Estimated by a model fitted to DFT

surrogate r2SCAN+rVV10 predicts that P63/mmc Dy(0001) on P63/mmc Ti3SiC2(10-12) has a work of separation W_sep of 3.12 J/m².
surrogate r2SCAN+rVV10 gives B (101̄1) [R3̄m] with an Al (111) [Fm3̄m] overlayer (remark: this method failed a lab check: work of separation) a work of separation W_sep of 2.57 J/m².
surrogate r2SCAN+rVV10 predicts that MoO₂ (101) [P4₂/mnm] with a Nb₅Si₃ (101) [I4/mcm] overlayer has a work of separation W_sep of 3.51 J/m².
surrogate r2SCAN+rVV10 gives NaRhO₂ (101̄4) [R3̄m] with a Pd₂Ge (101̄0) [P6̄2m] overlayer (remark: this method failed a lab check: work of separation) a work of separation W_sep of 1.62 J/m².
surrogate r2SCAN+rVV10 gives P-3m1 PdTe2(0001) on Fd-3m ScNi2(111) a work of separation W_sep of 2.68 J/m².
surrogate r2SCAN+rVV10 predicts that RbBr (110) [Fm3̄m] with a PtTe₂ (0001) [P3̄m1] overlayer (remark: this method failed a lab check: work of separation) has a work of separation W_sep of 0.23 J/m².
surrogate r2SCAN+rVV10 gives Li₂CeP₂ (0001) [P3̄m1] with a MgO₂H₂ (0001) [P3̄m1] overlayer a work of separation W_sep of 0.48 J/m².
surrogate r2SCAN+rVV10 predicts that Pnma Co2Si(101) on Pm-3m HoRh(100) has a work of separation W_sep of 4.43 J/m².
surrogate r2SCAN+rVV10 gives Na (111) [Im3̄m] with a Pt₂Ge (112̄1) [P6̄2m] overlayer a work of separation W_sep of 1.73 J/m².
surrogate r2SCAN+rVV10 predicts that K₂S (111) [Fm3̄m] with a Pt (111) [Fm3̄m] overlayer (remark: this method failed a lab check: work of separation) has a work of separation W_sep of 0.65 J/m².
surrogate r2SCAN+rVV10 gives MoC (101̄1) [P6̄m2] with a PtSi (101) [Pnma] overlayer a work of separation W_sep of 3.16 J/m².
surrogate r2SCAN+rVV10 gives I-42d ZnSnP2(110) on Pnma YScO3(100) a work of separation W_sep of 1.29 J/m².
surrogate r2SCAN+rVV10 predicts that SrIn₂O₄ (101) [Pnma] with a LiZnN (110) [F4̄3m] overlayer has a work of separation W_sep of 1.5 J/m².
surrogate r2SCAN+rVV10 gives P-43n Ag3PO4(100) on Pa-3 RuSe2(100) a work of separation W_sep of 1.32 J/m².
surrogate r2SCAN+rVV10 predicts that KZnF₃ (100) [Pm3̄m] with an Y₃Ge₅ (011) [Fdd2] overlayer (remark: this method failed a lab check: work of separation) has a work of separation W_sep of 1.44 J/m².
surrogate r2SCAN+rVV10 gives La₂O₂Se (011̄1) [P3̄m1] with a ZrH₂ (112) [I4/mmm] overlayer (remark: this method failed a lab check: work of separation) a work of separation W_sep of 1.28 J/m².
surrogate r2SCAN+rVV10 predicts that KMgF₃ (100) [Pm3̄m] with a LuNiSb (100) [F4̄3m] overlayer has a work of separation W_sep of 0.63 J/m².
surrogate r2SCAN+rVV10 gives Ir (001) on MoSi-terminated Mo₃Si (001) (remark: this method has passed no lab check, and failed one on pairs that react) a work of separation W_sep of 5.35 J/m².
surrogate r2SCAN+rVV10 predicts that CaZnF₄ (001) [I4₁/a] with a TiSi (110) [Pnma] overlayer (remark: this method failed a lab check: work of separation) has a work of separation W_sep of 1.01 J/m².
surrogate r2SCAN+rVV10 gives Fm-3m Al(111) on P4/nmm BiOI(001) (remark: this method failed a lab check: work of separation) a work of separation W_sep of 0.33 J/m².
surrogate r2SCAN+rVV10 predicts that ZnAs₂ (100) [P2₁/c] with a CoAl (100) [Pm3̄m] overlayer (remark: this method failed a lab check: work of separation) has a work of separation W_sep of 3.13 J/m².
surrogate r2SCAN+rVV10 predicts that C2/c Nb2O5(111) on P-3m1 MgBr2(0001) has a work of separation W_sep of 0.25 J/m².
surrogate r2SCAN+rVV10 gives LuN (100) [Fm3̄m] with a BaGeF₆ (011̄2) [R3̄m] overlayer a work of separation W_sep of 0.92 J/m².
surrogate r2SCAN+rVV10 gives P6/mmm TaB2(10-11) on P-3m1 MgAl2C2(0001) (remark: this method failed a lab check: work of separation) a work of separation W_sep of 1.7 J/m².